Machine-learning estimates, not calculations

## cubic TmAu(110) on tetragonal Ta₂Si(112)
estimated r²SCAN+rVV10 results
work of separation: 3.07 J/m²

## hexagonal Er(0001) on cubic AlP(110)
estimated r²SCAN+rVV10 results
remark: this method failed a lab check: work of separation
work of separation: 2.44 J/m²

## orthorhombic Cu₂GeTe₃(010) on tetragonal In(110)
estimated r²SCAN+rVV10 results
work of separation: 0.67 J/m²

## cubic Fe₄N(110) on tetragonal Cu₂HgGeS₄(001)
estimated r²SCAN+rVV10 results
remark: this method failed a lab check: work of separation
work of separation: 2 J/m²

## P42/mnm FeF2(101) on Fddd Ag2SO4(111)
estimated r²SCAN+rVV10 results
work of separation: 0.57 J/m²

## Sr(111) on TiAl-terminated Ti₃AlN(001) (antiperovskite structure)
estimated r²SCAN+rVV10 results
remark: this method has passed no lab check, and failed one on pairs that react
work of separation: 1.41 J/m²

## hexagonal Zr₅Si₃(0001) on hexagonal Ni₃N(0001)
estimated r²SCAN+rVV10 results
work of separation: 4.47 J/m²

## Im-3m Cs(100) on I4/mmm Ca4As2O(001)
estimated r²SCAN+rVV10 results
remark: this method failed a lab check: work of separation
work of separation: 0.29 J/m²

## trigonal La₂O₃(0001) on cubic CdO(100)
estimated r²SCAN+rVV10 results
work of separation: 1.06 J/m²

## cubic Co₂FeAl(110) on tetragonal NdOCl(001)
estimated r²SCAN+rVV10 results
remark: this method failed a lab check: work of separation
work of separation: 0.42 J/m²

## La(001) on ZnTiO₃(0001) (ilmenite structure)
estimated r²SCAN+rVV10 results
remark: this method failed a lab check: a work of adhesion's change between two substrates
work of separation: 2.24 J/m²

## tetragonal Ga₂AsP(100) [zincblende (110)] on cubic SrMnO₃(110)
estimated r²SCAN+rVV10 results
work of separation: 1.46 J/m²

## tetragonal Gd₂BiO₂(103) on rhombohedral KYS₂(101̄4)
estimated r²SCAN+rVV10 results
remark: this method failed a lab check: work of separation
work of separation: 1.03 J/m²

## Tl(0001) on IrO₂(101) (rutile structure)
estimated r²SCAN+rVV10 results
remark: this method has passed no lab check, and failed one on pairs that react
work of separation: 1.47 J/m²

## cubic Bi₂Sn₂O₇(110) on tetragonal MgH₂(100)
estimated r²SCAN+rVV10 results
work of separation: 0.83 J/m²

## cubic TbZn(110) on cubic ThN(100)
estimated r²SCAN+rVV10 results
work of separation: 2.01 J/m²